Within ML-r2SCAN+rVV10, SiBON glass (26.1 at.% Si, 11.7 at.% B, 46.6 at.% O and 15.5 at.% N) (remark: a learned potential made the glass) is found to have an energy of formation ΔEf of -2.30 eV per atom.